According to ML-r²SCAN+rVV10, monoclinic InGa₂Br₃Cl₁₂ (No. 15) has a hole effective mass m_h* of 10.9 m_e.
At the ML-r²SCAN+rVV10 level, C3H5F6FeN4O3P (P-1) shows a hole effective mass m_h* of 20.8 m_e.
According to ML-r2SCAN meta-GGA, triclinic C₉H₆N₂OS₂ (No. 2) has a hole effective mass m_h* of 5.6 m_e.
At the ML-r2SCAN meta-GGA level, tetragonal Ti₂Ni₂InBi (No. 122) shows a hole effective mass m_h* of 1.37 m_e.
At the ML-r²SCAN+rVV10 level, triclinic Ba₃Ra₂Sn₂S₂O₇ (No. 2) shows a hole effective mass m_h* of 2.75 m_e.
At the ML-r²SCAN+rVV10 level, triclinic Li₃SnPb₂Br₉ (No. 1) shows a hole effective mass m_h* of 1.26 m_e.
At the ML-r²SCAN+rVV10 level, rhombohedral Cs₃Na₄KCl₈ (No. 166) shows a hole effective mass m_h* of 3.8 m_e.
At the ML-r²SCAN+U level, orthorhombic Ra₂MnPuO₆ (No. 69) shows a hole effective mass m_h* of 2.43 m_e.
At the ML-r2SCAN meta-GGA level, monoclinic LiSr₂Cu₂N₃ (No. 15) shows a hole effective mass m_h* of 1.34 m_e.
According to ML-r²SCAN+rVV10, orthorhombic FrTmZnS₃ (No. 63) has a hole effective mass m_h* of 0.93 m_e.
At the ML-r2SCAN meta-GGA level, tetragonal Y₇Ta₆Tl₉Ge₂Ru₂O₄₀ (No. 115) shows a hole effective mass m_h* of 4.0 m_e.
According to ML-r²SCAN+rVV10, triclinic C₁₆H₁₆F₃NO₄ (No. 1) has a hole effective mass m_h* of 14.6 m_e.
According to ML-r²SCAN+rVV10, KBi2Cl7 (P-1) has a hole effective mass m_h* of 3.9 m_e.
At the ML-r2SCAN meta-GGA level, monoclinic SrRh₂Se₄ (No. 11) shows a hole effective mass m_h* of 1.48 m_e.
At the ML-r2SCAN meta-GGA level, monoclinic Er₅(BO₃)₂F₉ (No. 15) shows a hole effective mass m_h* of 7.8 m_e.
According to ML-r2SCAN meta-GGA, triclinic SnGe₂P₃N₉ (No. 1) has a hole effective mass m_h* of 2.35 m_e.